README: all listed values are machine-learned estimates of what the stated method would give and should not be cited as calculations or measurements. Some random noise has been added.

The table lists the ML-predicted HSE06 trap binding energy (last interstitial only, all species neutral, positive if trapped) for the defect in diamond cubic Si (#227) made by adding the Ti_i defect to a vacancy decorated with four Se on adjacent substitutional sites as 0.4 eV.
According to ML-predicted HSE06, the binding energy (positive if they attract) (between neutral defects) for a pair made of a Bi-on-P substitution and the Pd interstitial in 3C-gallium monophosphide equals 0.36 eV.
Note that the ML-predicted r2SCAN+rVV10 work of separation after relaxation for the TiN(001)/TiSi(210) (FeB type) junction incorporating N at an areal density of 11.3 nm^-2 (remark: this method has passed no lab check, and failed one on pairs that react) is 0.7 J m⁻².
If ML-predicted HSE06 is used for a P–vacancy defect pair (P$_\text{O}$–v$_\text{O}$) in cubic MgO (No. 225), the resulting E$_{b}$ for neutral defects (energy cost of separating the pair) is 3.0 eV.
Estimated relaxed separation energy per unit area for a layer of Mo(110) on a substrate of Mo-terminated SrMoO3(001) (cubic perovskite type) with a sheet density of 4.8e14 Si atoms per cm² sandwiched between them (remark: this method has passed no lab check, and failed one on pairs that react) (ML-predicted r2SCAN+rVV10): 2.0 J m⁻².
